amorphous As82La18 oxynitride with 18% N was studied in ML-HSE (remark: a learned potential made the glass), where its predicted E_g including tail states equals 3.74 eV. Within ML-r2SCAN+rVV10, monolayer Sb2Te3 on ZrN(100) is found to have a work of separation without relaxation of 1.27 J m-2. the junction between SrSnO₃ and KTaO₃ (substrate: KTaO₃(001)) was studied in an ML model of a dielectric-dependent hybrid + SOC (remark: this method failed a lab check), where its electron barrier from SrSnO₃ into KTaO₃ equals -0.32 eV. Within ML-vdW-DF3-opt2, Pm₂SCl₂ (R-3m, #166) is found to have a formation enthalpy of -2.27 eV atom⁻¹. Within ML-r2SCAN+rVV10, amorphous Hf₀.₆₄Ge₀.₃₆O₂ (remark: a learned potential made the glass) is found to have a ρ of 7.50 g/cm³. Within ML-r²SCAN, the (116) surface of TiMg2 (I41/amd) is found to have an energy of oxygen adsorption with the regularized-restored SCAN (r²SCAN) functional of -3.03 eV. Within ML-r²SCAN, a Ti₂AlN/ZnO(000-1) stack is found to have a specific interface energy γ_i of -4.64 J m-2. Within ML-r2SCAN+rVV10, a (11-23)-oriented RhPt₃Al₄ surface (R3, #146) is found to have a work function φ of 4.79 eV. the interface between Pb(111) and lithium metasilicate-type Li₂SiO₃(100) was studied in ML-r2SCAN+rVV10 (remark: this method failed a lab check), where its interface separation energy equals 0.30 J m-2. Within ML-r²SCAN, MgV₂O₆ (Pbcn, #60) is found to have a static dielectric constant κ of 22.9. Within ML-r²SCAN, amorphous Ca₀.₇₂Zn₀.₁P₀.₁₈ (remark: a learned potential made the glass; the modulus is about 15% above a fully relaxed glass's) is found to have a modulus of elasticity of 26.8 GPa. Within ML-r2SCAN with HSE06 band edges, Pt2Sn3 on SiGe(001) (remark: this method failed a lab check) is found to have an n-SBH of 0.84 eV. Within ML-r2SCAN+rVV10 with HSE06 band edges, P42/ncm AuI(001) on Fd-3m C(100) is found to have a hole barrier from AuI into C of 1.17 eV. Within ML-r2SCAN+rVV10, Fm-3m TiN(100) on P63/mmc Ti3Al(0001), fit 3 (remark: this method failed a lab check) is found to have a work of separation per unit area of 2.96 J m-2. Within ML-r2SCAN+rVV10 with HSE06 band edges, monolayer Bi2Te3 on Ta2Se (remark: this method failed a lab check) is found to have an n-SBH of -0.73 eV. Within ML-r2SCAN+rVV10, amorphous SiMgOxNy (Si:Mg = 77:23, O:N = 75:25) (remark: a learned potential made the glass) is found to have a ρ of 2.67 g/cm³. Within ML-r2SCAN+rVV10 with HSE06 band edges, rosiaite-type PbSb₂O₆(10-11) on hexagonal MoTe₂(0001) is found to have a hole barrier from PbSb₂O₆ into MoTe₂ of -1.91 eV. cubic ScN(100) on a monoclinic ZrSe₃(001) substrate, fit 2 was studied in ML-r2SCAN+rVV10 (remark: this method failed a lab check), where its work of separation per unit area equals 0.54 J m-2. amorphous Zr₀.₇₉Cu₀.₀₉B₀.₁₂ was studied in ML-r²SCAN (remark: a learned potential made the glass), where its formation energy E_f equals -0.03 eV atom⁻¹. Within ML-r²SCAN, BaScSn (P4/nmm, #129) is found to have a compression modulus of 34.8 GPa. Within ML-r²SCAN, Au₃Ti in contact with a-HfO₂, with 4.5 O/nm² at the interface (remark: a learned potential made the glass; this method failed a lab check) is found to have a Φ_m,eff of 4.67 eV. Within ML-r²SCAN, Sc₂Cu₃Pt (R-3m, #166) is found to have a formation enthalpy of -0.56 eV atom⁻¹. Within ML-r²SCAN, Ba₃Ge₃Sb₆P₄ (P-1, #2) is found to have a static dielectric constant κ of 18.7. Cs₂RbVTe₃S (Pmn2₁, #31) (temperature: 300) was studied in ML-r2SCAN+rVV10, where its directionally averaged lattice thermal conductivity κ_l at 300 K for a monoisotopic composition (Peierls–Boltzmann equation, r2SCAN) equals 0.251 W/m·K. a (010)-oriented CrCoIn₂ surface (Fddd, #70) was studied in ML-RPBE, where its ΔE_ads(CO) at the RPBE level equals -1.14 eV. Within ML-r2SCAN+rVV10, Ga₅HgTe₃AsS₄ (P4mm, #99) (at 300 K) is found to have a lattice thermal conductivity without isotope scattering of 1.99 W/m·K. Within ML-r²SCAN, Ca3NiAl3Ge2 (P-62m) is found to have a resistivity ρ at 300 K of 34.8 μΩ-cm. YPd₃Zn (P2₁/m, #11) was studied in ML-r²SCAN, where its predicted energy gap equals 0.00 eV. a (001)-oriented CaHf₃N₅ surface (Cmcm, #63) was studied in ML-r²SCAN, where its work function φ equals 4.04 eV. Within ML-r²SCAN, Ca3Ta on amorphous HfSiO4 (remark: a learned potential made the glass) is found to have an ideal work of separation with unrelaxed surfaces of 2.80 J m-2. Rb₂Li₂SnTe₄ (P-1, #2) was studied in ML-r2SCAN+rVV10, where its hole mass equals 1.05 mₑ. amorphous Ti₀.₃₇Nb₀.₃₇Ba₀.₁₄Zr₀.₁₂O₂.₀₄₅ was studied in ML-r²SCAN (remark: a learned potential made the glass), where its static relative permittivity ε_r equals 23.6.